| crystal | space group | theory | remark | highest zone-center phonon [cm-1] |
|---|---|---|---|---|
| GeC2Cl2F8 | I212121, #24 | ML-r2SCAN+rVV10 | without LO-TO splitting | 1478 |
| SiTe3O8 | Ia-3, #206 | ML-r2SCAN | without LO-TO splitting | 908 |
| ZrAl5In3Ga6O23 | P3m1, #156 | ML-r2SCAN | without LO-TO splitting | 829 |
| Mg2Ga3IrO8 | R-3m, #166 | ML-r2SCAN | without LO-TO splitting | 699 |